Neural-network predictions for materials that may not exist (not first-principles results):

1. amorphous SiMgScO$_{x}$N$_{y}$ (Si:Mg:Sc = 66:24:10, O:N = 79:21): ML-r²SCAN (remark: a learned potential made the glass) energy of formation (E$_{form}$) -2.55 eV per atom